Surrogate-model predictions

C1 Si1 (F4̄3m, cubic), interstitial Ni (Niᵢ) diffusion, 3C, +2 charge state by ML-predicted DFT-HSE06 -> migration barrier 2.84 eV
c-Si, Mo_Si-Cuᵢ pair by surrogate DFT-HSE06 -> pair binding energy for (Mo_Si–Cuᵢ)•• formed from Mo_Si• + Cuᵢ• (positive = bound) -0.03 eV
baddeleyite-type HfO₂, N_O-V_O pair by ML-predicted DFT-HSE06 -> pair binding energy for (N_O–V_O)′′ formed from N_O′ + V_O′ (positive = bound) -0.17 eV
sapphire (Al₂O₃), Ag_Al-La_Al pair by surrogate DFT-HSE06 -> pair binding energy for (Ag_Al–La_Al)′ formed from Ag_Al′ + La_Al× (positive = bound) 0.54 eV